Machine-learning estimates, not calculations

Compound & Theory & Remark & Work of separation [J/m²] \\
\hline
orthorhombic Y$_{3}$Ge$_{4}$(001)/rhombohedral RbHoS$_{2}$(0001) interface & ML-estimated r2SCAN+rVV10 & this method failed a lab check: work of separation & 0.29 \\
β′-TaRu(110)/bcc Li(111) interface & ML-estimated r2SCAN+rVV10 & - & 2.46 \\
orthorhombic Zr$_{2}$Se(010)/trigonal Te(10$\bar{1}$0) interface & ML-estimated r2SCAN+rVV10 & this method failed a lab check: work of separation & 2.43 \\
hexagonal Na$_{3}$As(10$\bar{1}$0)/ε-GaSe(0001) interface & ML-estimated r2SCAN+rVV10 & - & 0.25 \\
Fm-3m Pd(100) on P21/c Bi2O3(010) & ML-estimated r2SCAN+rVV10 & this method failed a lab check: work of separation & 0.99 \\
hexagonal Hf(10$\bar{1}$0)/hexagonal CuS(0001) interface & ML-estimated r2SCAN+rVV10 & - & 4.04 \\
orthorhombic CrB(010)/tetragonal KInTe$_{2}$(100) interface & ML-estimated r2SCAN+rVV10 & this method failed a lab check: work of separation & 1.84 \\
WC-type MoP(10$\bar{1}$1)/tetragonal Zr$_{2}$Si(211) interface & ML-estimated r2SCAN+rVV10 & - & 3.65 \\